{"formula": "HfSc3N4 (hafnium scandium nitride)", "sg": "Cmmm, no. 65", "xc": "ML-r2SCAN meta-GGA", "predicted VBM–CBM gap [eV]": 0.00}
{"formula": "carborundum", "sg": "P3m1, no. 156", "case": "boron atom occupying a carbon lattice site", "xc": "ML-r²SCAN with HSE06 band edges", "remark": "further charges may be stable", "ε(0/−) − E_v [eV]": 0.89}